Estimates for ideal, clean interfaces

Crystal	Functional	Remark	Interfacial work of separation [J/m^2]
cubic BaMoO3(110) deposited on antifluorite K2Te(110)	estimated r²SCAN+rVV10	this method failed a lab check: work of separation	0.75